Estimates, from a fitted model

# ML-estimated melting point T_m [kelvins]; ML-estimated characteristic Debye temperature [K]
Cl6 Tl2 W1 747, 136
Zn₀.₉₅Mn₀.₀₅B₂O₄ 1570, 766
Ge1 Lu1 1990, 292
Ag1 Fe1 Te3 Yb1 1163, 156
As1 O3 Tl3 678, 139
Sn2Ag 587, 161
F22 Mg2 Mn3 Pb6 1021, 277
Ni1 Sc3 1286, 295
Cl15 Cs3 Fe3 Nd1 741, 161
Eu2 H1 K1 O4 1632, 328
Mo1 O5 Sr2 1706, 367
Al2Co3Se2 (R-3m) 1317, 369
K9 O6 Sb1 995, 270
Pd1 Y1 1695, 244
F6 Sr1 Ti1 979, 341
HfGa6 (Pm-3m) 835, 274
Na9BiO6 1119, 379
cubic Co3 Sb1 (Pm-3n) 1350, 334
Eu1 Li2 631, 176
Ca3 Mn1 957, 230
cubic CuTi₀.₃₇Co₁.₆₃S₄ (Fd-3m) 1296, 373
Bi1 F1 Te1 885, 151
K3LaCl6 939, 195
Cs4 Pd3 S14 793, 152
As5 Rh12 1545, 317
Co3 O8 Sb2 1725, 457
Ag8 Ba3 O16 Te3 1318, 241
Cs2 S3 Si1 993, 150
Ag1 Ca2 In1 Pd1 1038, 224
Fe2 S1 1279, 369
hexagonal As1 Fe5 Nd1 (P6₃/mmc) 1541, 332
Mn3 Yb1 1344, 290